Rough figures, taken from calculations and perturbed at random

Q: What does approximate HSE06 give for the titanium–vacancy complex (Ti_Hf–v_O) in ferroelectric orthorhombic hafnium oxide?
A: The (-2/-1) defect level below the bottom of the conduction band is 1.14 eV.

Task: estimate the approximate r2SCAN result for O migration by the vacancy mechanism in SiC (F-43m) (3C, on Si's site, paired with a vacancy of Si, charge 0, unpaired electrons: 2) (remark: The search reached its limit of time before it had tried every likely hop, so a lower path is likelier than usual; In r2SCAN the search met a form with two or more host atoms on other elements' sites, 4.7 eV under the path's top; The r2SCAN search in 128 sites also met a path whose top is at only about 6.1 eV; If the spin changes on the way, to 0 unpaired electrons, the barrier in r2SCAN could be as low as 4.90 eV, or lower if opposite spins part; If the spin changes on the way, to 0 unpaired electrons, the barrier in HSE06 could be as low as 5.23 eV, or lower if opposite spins part; In r2SCAN, in the smaller cell, this record's own spin lies at only 5.03 eV at the highest saddle of the path with 0 unpaired electrons).
Answer: energy barrier for three-dimensional migration 6.86 eV